ordered MnSn<sub>0.5</sub>Ge<sub>0.5</sub> (space group Cmcm) | ML-DFT-r2SCAN | J<sub>s</sub> 0.41 T
ErGa<sub>2</sub>Pd (space group Cmcm) | ML-r²SCAN+rVV10 | abs. cross section per particle volume (small sphere in water, 400–700 nm) 17 μm²/μm³